Machine-learning estimates (not first-principles results):

Ba4Zr2Ni10Bi2Sb in C2/m was studied in ML-DFT (r2SCAN), where its formation energy from the elements equals -0.37 eV/atom.
Cu3PdPb2Se8 in Cm was studied in ML-DFT (r2SCAN), where its formation energy from the elements equals -0.24 eV/atom.
Within ML-DFT (r2SCAN), CoMnRuO6 in P4_2nm is found to have a formation energy from the elements of -1.43 eV/atom.
Within ML-DFT (r2SCAN), ZnAl2GeSb4 in I-42m is found to have a formation energy from the elements of -0.14 eV/atom.
Within ML-DFT (r2SCAN), Sr2AgSi3 in Fddd is found to have a formation energy from the elements of -0.54 eV/atom.
Sr2Ho2Sb2As3 in Amm2 was studied in ML-r²SCAN+rVV10, where its formation energy from the elements equals -1.29 eV/atom.
Within ML-r²SCAN+U, ZnMoF6 in C2/m is found to have a formation energy from the elements of -2.68 eV/atom.
Mg3Ca2O5 in Cmcm was studied in ML-DFT (r2SCAN), where its formation energy from the elements equals -2.98 eV/atom.
Within ML-r²SCAN+rVV10, C3H10NI in P21/m is found to have a formation energy from the elements of -0.25 eV/atom.
Within ML-DFT (r2SCAN), Nb2VRu3 in Pmma is found to have a formation energy from the elements of -0.30 eV/atom.
Within ML-r²SCAN+rVV10, SO3 in Ama2 is found to have a formation energy from the elements of -1.14 eV/atom.
Within ML-r²SCAN+rVV10, La2SnS5 in P2_1/c is found to have a formation energy from the elements of -1.78 eV/atom.
Within ML-DFT (r2SCAN), CaTh4N4 in I4/m is found to have a formation energy from the elements of -1.43 eV/atom.
Within ML-DFT (r2SCAN), Rh2TiZn in I4/mmm is found to have a formation energy from the elements of -0.83 eV/atom.
SrLa4O2N3 in R-3m was studied in ML-r²SCAN+rVV10, where its formation energy from the elements equals -2.27 eV/atom.
Within ML-r²SCAN+rVV10, Si5H9NO2PbS in P2_1 is found to have a formation energy from the elements of -0.57 eV/atom.
Within ML-r²SCANh, Sn7TiO16 in P4_2/mcm is found to have a formation energy from the elements of -2.02 eV/atom.
Within ML-r²SCAN+rVV10, Ga2TeSe4 in I4/m is found to have a formation energy from the elements of -0.51 eV/atom.
Within ML-DFT (r2SCAN), Sr2Pt6Ge3 in P-62m is found to have a formation energy from the elements of -0.76 eV/atom.
Within ML-DFT (r2SCAN), Al2WN4 in R-3 is found to have a formation energy from the elements of -1.06 eV/atom.
V3Pt5 in P4/mmm was studied in ML-DFT (r2SCAN), where its formation energy from the elements equals -0.60 eV/atom.
Within ML-r²SCAN+rVV10, Cs3RbNa8Te4Br4 in R3 is found to have a formation energy from the elements of -1.45 eV/atom.
Within ML-r²SCAN+rVV10, RhGe2 in Cmce is found to have a formation energy from the elements of -0.34 eV/atom.
Within ML-hybrid DFT (HSE06), Tl2Pb4Mg3Hf4S16 in I-42d is found to have a formation energy from the elements of -1.24 eV/atom.